Within ML-r2SCAN, Ta3B4 on AlGaN2(0001) is found to have an interface energy of 1.14 J/m².
Within ML-r2SCAN+rVV10 with HSE06 band edges, monolayer Bi2Te3 on Ta2Se (remark: this method failed a lab check) is found to have an electron barrier of -0.73 eV.
a film of hexagonal NbN(101̄2) on ScPO₄(110) was studied in ML-r2SCAN+rVV10 (remark: this method failed a lab check), where its work of separation equals 1.83 J/m².
Cu₃FeKO₈Pr₃ (R3̄m, #166) was studied in ML-HSE06 (remark: without LO-TO splitting), where its highest zone-center phonon frequency equals 720 cm⁻¹.